ML estimates for known or invented materials (not first-principles results)

Compound  Symmetry  System  Theory  Remark  Result
Rh (001) on MnP-structured PtSi (111)  -  -  ML-r2SCAN+rVV10  this method failed a lab check  work of separation W_sep 4.3 J/m^2
AuB  P-3m1  -  ML-r2SCAN+rVV10  -  formation energy per atom 0.1 eV per atom
In0.0625Al0.5625Ga0.375As–In0.375Al0.3125Ga0.3125P heterointerface, (001) orientation, at the in-plane lattice constant of GaAs  -  -  ML-HSE06 + spin-orbit coupling  this method failed a lab check  valence band discontinuity ΔE_v (positive if higher in In0.0625Al0.5625Ga0.375As) 0.4 eV
non-crystalline calcium-zirconium (59 at.% Ca and 41 at.% Zr)  -  -  ML-r²SCAN  a learned potential made the glass; the modulus is about 15% above a fully relaxed glass's  elastic modulus (E) 25 GPa
TiSb3O9  Pmma  -  ML-HSE06, on the structure from r2SCAN+U  -  ε_∞ 4.5
Zn4TeS3  P-43m  S/Te site exchange, charge: 0  ML-r²SCAN  -  formation energy of a close antisite pair -0.3 eV
Ga(NH3)2Cl3  P1  -  ML-r2SCAN+rVV10  -  shear elastic modulus 8 GPa
Rb2LiIrF6  Fm-3m  -  ML-r²SCAN  -  formation energy per atom -2.5 eV per atom
interface between Ni3B and Ge (001)  -  -  ML-r2SCAN with HSE06 band edges  this method failed a lab check  n-type Schottky barrier height 0.6 eV
Rb4TlBr5  I4/m  -  ML-r2SCAN+rVV10  -  B_0 16 GPa
Al11Te15P  P1  -  ML-r²SCAN  -  ε_s 10
monolayer MoSi2N4 on Cu(100)  -  -  ML-r2SCAN+rVV10  -  work per unit area to rigidly separate the interface 0.5 J/m^2
TcSnO3  P21/c  (001) surface, from the bulk band edges  ML-HSE  -  VBM depth below vacuum 5.4 eV
amorphous Si67Co20B13 oxynitride with 36% N  -  -  ML-r2SCAN+rVV10  a learned potential made the glass  elastic modulus (E) 110 GPa
CaMn4Cu8  I4/mmm  -  ML-r2SCAN, from the Fermi surface  -  average Drude plasma frequency 3.3 eV
BaLa4Y2BiO12  P-1  -  ML-r2SCAN+U  without LO-TO splitting  highest-frequency Γ mode without LO–TO splitting 590 cm^-1